Surrogate-model predictions

ML-estimated HSE06 predicts that Ba in place of one Hf atom next to substitutional I on the O sublattice in polar orthorhombic HfO2 (remark: shallow levels aren't counted) has a thermodynamic -1/-3 level above the valence band of 5.34 eV.
surrogate HSE06 predicts that As at a site normally held by Si immediately neighbouring one Mo atom in place of a host Si atom in hafnon, HfSiO4 (remark: shallow levels aren't counted) has a thermodynamic -2/-3 level above the valence band of 6.65 eV.
estimated HSE06 predicts that the first-neighbour pair formed by the Al-on-Si substitution and Be on the C sublattice in 4H-SiC (P63mc) (remark: shallow levels aren't counted) has a ε(-1/-2) above the valence band maximum of 1.77 eV.
surrogate HSE06 predicts that Fe on Ga's site next to Fe on Ga's site in β-Ga2O3 (C2/m) (remark: shallow levels aren't counted) has a ε(0/-1) − E_V of 3.83 eV.
estimated HSE06 predicts that Be on Si's site next to Te on O's site in alpha-quartz SiO2 (P3221) (remark: shallow levels aren't counted) has a (-1/-2) level measured from the valence band maximum of 5.18 eV.
ML-HSE06 predicts that the Ta_Zr-Ta_Zr complex in baddeleyite (ZrO2) (remark: shallow levels aren't counted) has a location of ε(+2/+1) above the valence band edge of 4.35 eV.